ML-r2SCAN predicts that a neutral Ti vacancy in CoTi3S6 (P-31c) (Ti-rich) has a formation energy of 4.45 eV.
ML-r2SCAN gives a neutral palladium vacancy in In3PdSnBa (Pmma) (Pd-rich growth conditions) a formation energy of 1.65 eV.